Surrogate-model predictions

ML-DFT-r2SCAN gives Ba migration by the vacancy mechanism in GaSb [F-43m] (zinc-blende, on Ga's site, paired with a vacancy of Ga, charge +2) a migration barrier of 2.13 eV.

estimated DFT-HSE06 gives the S–C complex (S_F–C_F) in cubic CaF2 (remark: shallow levels aren't counted) a (4+/2+) thermodynamic transition level above the valence band edge of 4.01 eV.

ML-DFT-HSE06 gives C on Si's site next to K on Si's site in beta-Si3N4 [P63/m] a binding energy (neutral defects, > 0 is attractive) of 2.25 eV.

ML-predicted DFT-HSE06 predicts that Li on Si's site next to S on O's site in α-quartz SiO2 [P3221] (remark: shallow levels aren't counted) has a (-/3-) thermodynamic transition level above the valence band edge of 5.47 eV.

ML-DFT-HSE06 gives the Ga–Hf complex (Ga_i–Hf_Ga) in GaN (remark: shallow levels aren't counted) a (2+/0) thermodynamic transition level above the valence band edge of 2.83 eV.

ML-predicted DFT-HSE06 predicts that the Mo–Ge complex (Mo_Al–Ge_Al) in alpha-Al2O3 [R-3c] (remark: shallow levels aren't counted) has a (3-/4-) thermodynamic transition level above the valence band edge of 7.92 eV.

ML-estimated DFT-r2SCAN gives W migration by the interstitial mechanism in BeO [P63mc] (wurtzite, charge +2) a migration barrier of 2.19 eV.

ML-estimated DFT-r2SCAN gives migration of the Nb interstitial in CdTe (5+ charge state) a migration barrier of 1.59 eV.

ML-DFT-HSE06 gives the Si–Ca complex (Si_B–Ca_B) in cubic BN [F-43m] a binding energy (n-type limit, EF = Ec, > 0 is attractive) of 0.57 eV.

ML-DFT-HSE06 predicts that the Sb–Sb complex (Sb_La–Sb_La) in A-La2O3 (remark: shallow levels aren't counted) has a (2+/0) thermodynamic transition level above the valence band edge of 2.97 eV.

ML-estimated DFT-HSE06 gives the Se–P complex (Se_O–P_Hf) in m-HfO2 (remark: shallow levels aren't counted) a (7+/5+) thermodynamic transition level above the valence band edge of 0.41 eV.

ML-estimated DFT-HSE06 gives the Y–Si complex (Y_Ge–Si_O) in rutile GeO2 [P42/mnm] (remark: shallow levels aren't counted) a (+/0) thermodynamic transition level above the valence band edge of 2.61 eV.

estimated DFT-HSE06 gives the Cl–C complex (Cl_i–C_i) in Si a binding energy (C_i^{×} + Cl_i^{•} → (C_i-Cl_i)^{•}, > 0 is attractive) of 1.6 eV.

ML-estimated DFT-HSE06 predicts that the Mg–In complex (Mg_C–In_C) in diamond (C) (remark: shallow levels aren't counted) has a (+/0) thermodynamic transition level above the valence band edge of 0.85 eV.

surrogate DFT-HSE06 gives P on In's site next to Zn on In's site in bixbyite In2O3 [Ia-3] a binding energy (P_In^{••} + Zn_In^{×} → (P_In-Zn_In)^{••}, > 0 is attractive) of 0.8 eV.

ML-predicted DFT-HSE06 gives a defect pair of vanadium on the Si site and H on the C site in 4H-SiC (remark: shallow levels aren't counted) a (2+/+) thermodynamic transition level above the valence band edge of 0.05 eV.

surrogate DFT-HSE06 predicts that a vacancy of Zr next to interstitial Fe in monoclinic ZrO2 [P21/c] has a binding energy (neutral defects, > 0 is attractive) of 6.13 eV.

ML-predicted DFT-HSE06 predicts that the In–Hf complex (In_i–Hf_In) in InP (remark: shallow levels aren't counted) has a (4+/2+) thermodynamic transition level above the valence band edge of 0.22 eV.

ML-DFT-HSE06 gives the F–Zn complex (F_i–Zn_Hf) in monoclinic ZrHfO4 [Pc] (ordered alloy structure) a binding energy (neutral defects, > 0 is attractive) of 1.18 eV.

ML-predicted DFT-HSE06 gives the Ti–N complex (Ti_Si–N_O) in tetragonal HfSiO4 [I41/amd] (remark: shallow levels aren't counted) a (3+/2+) thermodynamic transition level below the conduction band edge of 6.18 eV.

ML-estimated DFT-HSE06 gives Li on In's site next to a vacancy of In in CuAu-I ordered InGaAs2 [P-4m2] (an ordered alloy) a binding energy (Li_In′ + V_In^{×} → (Li_In-V_In)′, > 0 is attractive) of 0.74 eV.

ML-estimated DFT-HSE06 gives the Na–Hf complex (Na_i–Hf_Al) in AlAs (remark: shallow levels aren't counted) a (+/0) thermodynamic transition level above the valence band edge of 1.95 eV.

estimated DFT-HSE06 predicts that the Hf–As complex (Hf_Al–As_N) in AlN has a binding energy (EF = Ev + Eg/2, > 0 is attractive) of 0.06 eV.

ML-DFT-HSE06 predicts that the vacancy–Nb complex (V_Zn–Nb_Zn) in ZnSe (remark: shallow levels aren't counted) has a (+/-) thermodynamic transition level below the conduction band edge of 2.08 eV.

ML-predicted DFT-r2SCAN gives Fe migration by the interstitial mechanism in GaAs [F-43m] (zinc-blende, charge 0) a migration barrier of 0.56 eV.

estimated DFT-HSE06 gives Ba on Sn's site next to Lu on Sn's site in rutile SnO2 [P42/mnm] a binding energy (neutral defects, > 0 is attractive) of 1.17 eV.

surrogate DFT-HSE06 gives the Ti–Na complex (Ti_Mo–Na_Mo) in molybdenite (MoS2) [P63/mmc] (remark: shallow levels aren't counted) a (0/-) thermodynamic transition level below the conduction band edge of 1.42 eV.

ML-predicted DFT-HSE06 gives the Te–P complex (Te_O–P_Zn) in ZnO a binding energy (P_Zn^{•••} + Te_O^{×} → (P_Zn-Te_O)^{•••}, > 0 is attractive) of 0.32 eV.

ML-predicted DFT-HSE06 gives As on Ga's site next to interstitial Li in beta-Ga2O3 [C2/m] a binding energy (As_Ga^{••} + Li_i^{•} → (As_Ga-Li_i)^{•••}, > 0 is attractive) of -0.63 eV.

ML-predicted DFT-HSE06 predicts that the Ni–Te complex (Ni_i–Te_O) in MgO has a binding energy (p-type limit, EF = Ev, > 0 is attractive) of -2.02 eV.

surrogate DFT-HSE06 gives the H–Na complex (H_i–Na_Cu) in cuprite Cu2O (remark: shallow levels aren't counted) a donor ionization energy (+/0) of 1.09 eV.

surrogate DFT-HSE06 predicts that a vacancy of Ge next to interstitial K in diamond-cubic Ge [Fd-3m] (remark: shallow levels aren't counted) has an acceptor ionization energy (0/-) of 0.09 eV.